Estimates, from a fitted model

# ML-estimated Young's modulus [gigapascals]; ML-estimated highest Raman-active frequency [cm⁻¹]
Dy₂BaAl₂O₇ 233 756
Hf0.87Ti0.13B2 545 847
Ca₆Mn₂N₆F 123 821
ZnPSeO 49.4 897
Pd₄Au₉ [P-43m] 107 169
Ta3Pd4 [I4/mmm] 197 209
Ti2.9Hf0.1Cr1.1N1.8 297 630
osmium(II) chloride [P6/mmm] 48.6 378